crystal	symmetry	functional	electrical resistivity at 300 K [micro-ohm cm]
CsIr3Rh	P6/mmm	ML-PBEsol + spin-orbit coupling	25.7
intermetallic Co5Zn	Cmmm, #65	ML-GGA-PBEsol	5.9
intermetallic Zn5Al2	P4/mbm, #127	ML-r²SCAN	7.1
intermetallic Lu7AlZn7Pt16	P1, #1	ML-r²SCAN	23.8
intermetallic LaCu4Sn	F-43m, #216	ML-r²SCAN	42.6
intermetallic Al3Ag2Au2	Fm-3m, #225	ML-PBEsol + spin-orbit coupling	9.1
intermetallic Ac2HgIn	Pmma, #51	ML-r²SCAN	73
LaAsTe	P4/nmm	ML-r²SCAN	36.0
sodium nickel iron hydride (Na2Ni6FeH9)	P-31m, #162	ML-r²SCAN	25.4
V11CrB8	P-62m	ML-r²SCAN	25.1
tungsten carbide (W3C2)	Pm, #6	ML-GGA-PBEsol	36.6
intermetallic Ta5Hg	C2/m, #12	ML-GGA-PBEsol	33.8
Sc2Ti2Si5Ge	F-43m, #216	ML-r²SCAN	33.3
intermetallic PrNiGa	Pnma, #62	ML-r²SCAN	93
Li12CeTh3	R3m	ML-GGA-PBEsol	87
barium palladium germanide (BaPdGe3)	I4mm, #107	ML-r²SCAN	22.0